Estimates, from a fitted model

For each compound: ML-estimated static dielectric constant; ML-estimated bulk modulus [GPa]; ML-estimated coefficient of thermal conductivity [W/mK]
Cd0.88Zn0.12As2 16.8 46.7 1.67
Sc2Si3P6 17.3 74 5.6
Ga2Mg3O6 9.5 159 9.6
K3NbO4 7.8 36.5 1.74
rhombohedral Ba3O12Ta3Y [R-3m] 29.4 123 1.28
AgTa0.26Nb0.74O3 262 151 1.33
Ba3SrV2O9 14.6 69 1.75
Cr3Er3O12Tl2 19.5 173 2.28